## La2Ti2O5Se2 (I4/mmm)
ML-r2SCAN results
electron effective mass: 0.9 m_e

## Sr2MgSe3 (P-3m1)
ML-r2SCAN results
electron effective mass: 0.4 m_e

## C8H10Ag2F4N4O2 (P21/c)
ML-r2SCAN+rVV10 results
electron effective mass: 3 m_e

## Cs3Te2P4S11 (C2/m, #12)
ML-r2SCAN+rVV10 results
electron effective mass: 3 m_e

## TlInBr2 (P4/mmm, #123)
ML-r2SCAN+rVV10 results
electron effective mass: 0.26 m_e

## SrY2Co3F16 (C2, #5)
ML-r2SCAN+U results
electron effective mass: 39 m_e

## FrBaTaSe4 (C2/m, #12)
ML-r2SCAN+rVV10 results
electron effective mass: 1.4 m_e

## Al5Cu5SnS11 (R-3c)
ML-r2SCAN results
electron effective mass: 0.7 m_e

## VTeOF7 (P-4, #81)
ML-r2SCAN+rVV10 results
electron effective mass: 19 m_e

## HfCeO4 (I-4m2, #119)
ML-r2SCAN results
electron effective mass: 27 m_e

## Gd2W4O15 (Pbam, #55)
ML-r2SCAN results
electron effective mass: 3 m_e

## BeAl2Ta2O9 (Cmc21, #36)
ML-r2SCAN results
electron effective mass: 1.6 m_e

## BeF2 (P42/mnm)
ML-r2SCAN results
electron effective mass: 0.7 m_e

## RbNaHfTeO6 (F-43m, #216)
ML-r2SCAN+rVV10 results
electron effective mass: 0.4 m_e

## BaIrF6 (R-3)
ML-r2SCAN results
electron effective mass: 22 m_e

## AgBiSi2S6 (C2/c, #15)
ML-r2SCAN results
electron effective mass: 0.7 m_e

## AsH14C21N3 (P42/mnm)
ML-r2SCAN results
electron effective mass: 4 m_e

## TaBi(LiO4)3 (R3c, #161)
ML-r2SCAN results
electron effective mass: 7 m_e

## Rb2HgSnO4 (C2, #5)
ML-r2SCAN+rVV10 results
electron effective mass: 0.5 m_e

## Li2Cr3TaS8 (P2/m, #10)
ML-r2SCAN results
electron effective mass: 0.8 m_e

## Ca6Si6O17(OH)2 xonotlite (P-1, #2)
ML-r2SCAN results
electron effective mass: 0.5 m_e

## PdFe3V2O8(OH)2 (R-3m)
ML-r2SCAN+U results
electron effective mass: 10 m_e

## Ag5ReO6 (C2/m, #12)
ML-r2SCAN results
electron effective mass: 0.9 m_e

## C8H12I2N4Se2 (P-1)
ML-r2SCAN+rVV10 results
electron effective mass: 4 m_e